Surrogate-model predictions (not simulated directly).

ML-r2SCAN+rVV10 run on a-TiO₂-La₂O₃ (32.5 mol% La₂O₃, balance TiO₂) (remark: a learned potential made the glass) finished: density (d) = 5.26 g/cm3
ML-r2SCAN+rVV10 run on CsAlSn [P4/nmm, tetragonal] finished: predicted energy gap = 0.00 eV
ML-r2SCAN run on PtAlNbO₆ [P312, trigonal] finished: conduction-band effective mass = 1.01 m0
ML-r2SCAN+rVV10 with HSE06 band edges run on Cmcm ZrSi₂(001) contact on Fm3̄m CoO(100) (remark: this method failed a lab check) finished: electron Schottky barrier = 2.07 eV
ML-r2SCAN+U run on Sc4V2O9 [P-3c1] finished: conduction-band effective mass = 10.2 m0
ML-PBEsol run on IrCo₅Al₄ [P4/mmm, tetragonal] finished: bulk resistivity at room temperature = 11.7 micro-ohm cm
ML-DD-RSH-CAM run on Cu₂CdGeTe₂Se₂ [C2, monoclinic], F incorporated on the Te sublattice (remark: further charges may be stable) finished: E(0/−) - E_VBM = 0.76 eV
ML-r2SCAN+rVV10 with HSE06 band edges run on Al(110)/single-layer WSSe (Se side down) junction (remark: this method failed a lab check) finished: electron Schottky barrier = 0.69 eV